Surrogate-model predictions

ScRh3 (110) grown on AlGaAs2 (100) [zincblende (110)] was studied in ML-estimated r²SCAN+rVV10 (remark: this method failed a lab check: work of separation), where its work of separation W_sep equals 3.42 J/m^2.

Within ML-estimated r²SCAN+rVV10, Zr5Te6 (10-11) grown on Pt (100) is found to have a work of separation W_sep of 2.99 J/m^2.

Within ML-estimated r²SCAN+rVV10, Sr(111) on Pd2Si(0001) (Fe2P structure) (remark: this method has passed no lab check, and failed one on pairs that react) is found to have a work of separation W_sep of 2.06 J/m^2.

Within ML-estimated r²SCAN+rVV10, SiTe2 (01-11) grown on TaNi2 (001) is found to have a work of separation W_sep of 3.1 J/m^2.